Estimated by a model fitted to DFT

ML-predicted HSE06 run on ferroelectric orthorhombic hafnium dioxide, pair made of a strontium atom occupying a hafnium lattice site and an iron atom occupying a hafnium lattice site (Sr_Hf–Fe_Hf) finished: E_bind for (Fe_Hf–Sr_Hf)²⁻ formed from Fe_Hf⁰ + Sr_Hf²⁻ (> 0 is attractive) = 0.46 eV
estimated HSE06 run on cubic diamond (carbon), pair made of fluorine in an interstitial position and a substitutional boron dopant (F_i–B_C) (remark: shallow levels aren't counted) finished: (2-/1-) defect level above the top of the valence band = 1.68 eV
surrogate HSE06 run on beta-gallia (C2/m), pair made of carbon in an interstitial position and a selenium atom occupying an oxygen lattice site (C_i–Se_O) (remark: shallow levels aren't counted) finished: (2+/4+) defect level above the top of the valence band = 0.98 eV
ML-r2SCAN run on ZrO2 (P42/nmc), C migration by the interstitial mechanism, tetragonal, charge -2 finished: migration barrier = 1.57 eV
surrogate HSE06 run on ordered Hf0.5Zr0.5O2 (Pc), pair made of an antimony atom occupying a hafnium lattice site and a sulfur atom occupying an oxygen lattice site (Sb_Hf–S_O), ordered alloy structure finished: E_bind for (S_O–Sb_Hf)¹⁻ formed from S_O⁰ + Sb_Hf¹⁻ (> 0 is attractive) = 0.56 eV
estimated HSE06 run on 4H-carborundum (P63mc), pair made of nitrogen in an interstitial position and a sulfur atom occupying a silicon lattice site (N_i–S_Si) finished: E_bind for (S_Si–N_i)²⁺ formed from S_Si²⁺ + N_i⁰ (> 0 is attractive) = 0.43 eV
ML-predicted HSE06 run on c-boron monoarsenide, pair made of an indium atom occupying a boron lattice site and a beryllium atom occupying a boron lattice site (In_B–Be_B) finished: E_bind for neutral defects (> 0 is attractive) = 0.2 eV
estimated HSE06 run on argutite (germanium oxide), pair made of a zinc atom occupying a germanium lattice site and a tungsten atom occupying a germanium lattice site (Zn_Ge–W_Ge) finished: E_bind for (W_Ge–Zn_Ge)⁰ formed from W_Ge²⁺ + Zn_Ge²⁻ (> 0 is attractive) = 2.1 eV